Surrogate-model predictions

Zr2InN(0001) [P63/mmc] deposited on RbHoO2(0001) [R-3m] by ML-estimated r²SCAN+rVV10 (remark: this method failed a lab check: work of separation) => ideal work of separation 0.5 J m⁻²
B13C2(01-15) [R-3m] deposited on scandium trialuminide (100) [Pm-3m] by ML-estimated r²SCAN+rVV10 => ideal work of separation 3.3 J m⁻²
PdCu3(111) [Pm-3m] deposited on calcium dialuminate (100) [C2/c] by ML-estimated r²SCAN+rVV10 (remark: this method failed a lab check: work of separation) => ideal work of separation 0.9 J m⁻²
barium stannate (100) [Pm-3m] deposited on zinc monoarsenide (001) [Pbca] by ML-estimated r²SCAN+rVV10 => ideal work of separation 1.2 J m⁻²
yttrium fluorosulfide (0001) [P63/mmc] deposited on tin selenide (100) [Pnma] by ML-estimated r²SCAN+rVV10 => ideal work of separation 0.4 J m⁻²
film of hafnium(0001) on WC-terminated ditungsten carbide (110) (ζ-Fe2N type) by ML-estimated r²SCAN+rVV10 (remark: this method has passed no lab check, and failed one on pairs that react) => ideal work of separation 5.3 J m⁻²
Fd-3m HfMo2(111) on Pm-3m LaZn(110) by ML-estimated r²SCAN+rVV10 => ideal work of separation 3.4 J m⁻²
calcium sulfate (010) [Cmcm] deposited on hafnium oxide (001) [P42/nmc] by ML-estimated r²SCAN+rVV10 => ideal work of separation 0.7 J m⁻²
tetraindium tritelluride (010) [Pnnm] deposited on barium fluoride (110) [Fm-3m] by ML-estimated r²SCAN+rVV10 => ideal work of separation 0.3 J m⁻²
Ti(0001) on SiC(10−10) (4H structure) by ML-estimated r²SCAN+rVV10 (remark: this method failed its lab check) => ideal work of separation 4.3 J m⁻²
hafnium disulfide (0001) [P-3m1] deposited on molybdenum disulfide (0001) [R3m] by ML-estimated r²SCAN+rVV10 => ideal work of separation 0.3 J m⁻²
Ca4Bi2O(001) [I4/mmm] deposited on beryllium selenide (110) [F-43m] by ML-estimated r²SCAN+rVV10 => ideal work of separation 0.3 J m⁻²